compound & method & result \\
\hline
Ga2Se3 (010) deposited on cubic CdSe (100) & ML-r2SCAN+rVV10 with HSE06 band edges & valence band offset (Ga2Se3 relative to CdSe) 0.2 eV \\
P-62m CaAgP(10-10) on P4/nmm LaCuOS(101) & ML-r2SCAN+rVV10 with HSE06 band edges & valence band offset (CaAgP relative to LaCuOS) 1.5 eV \\